Formula  Symmetry  Functional  Result
monoclinic barium silver lead bromide (Ba3Ag2Pb3Br14)  P2_1/c  ML-r2SCAN+rVV10  spacing of the two lowest CBs 0.03 eV
monoclinic rubidium beryllium indium fluoride (RbBeInF4)  P2_1/m  ML-r2SCAN+rVV10  V/N 16.4 Å³ per atom
Li4GdHo3Cu8Sb8  P-31m  ML-r²SCAN  vibrational free energy at 200 K -0.7 meV/atom
Ca3Ge2Mo2N5  R-3m  ML-r²SCAN  ε″ (interband, 3 eV) 9.9
monoclinic Rh2Cu5Pt5 intermetallic  C2/m  ML-r²SCAN  P(EF) -17 %
orthorhombic GeGaF5  P2_12_12_1  ML-r²SCAN  electron Fröhlich coupling constant 6.7
Pd3AgZn4  Pmmm  ML-r²SCAN  reflectance at a wavelength of 450 nm 43.3 %
hexagonal Pd4Bi intermetallic  P-6  ML-r²SCAN  (ρλ)_max (worst transport axis) 21.6 ×10⁻¹⁶ Ω m²
cubic Nb2IrGa intermetallic  F-43m  ML-r²SCAN  ε″ (interband, 1 eV) 17.1
orthorhombic Y3Be4Si6BOs3  Pmc2_1  ML-r²SCAN  ε″ (interband, 1.25 eV) 18.9
orthorhombic B(OH)3  P2_12_12_1  ML-r²SCAN  vibrational free energy at 1000 K 42 meV/atom
cubic europium strontium zinc germanide (EuSrZn2Ge2)  F-43m  ML-r²SCAN  ε″ (interband, 1.5 eV) 11.2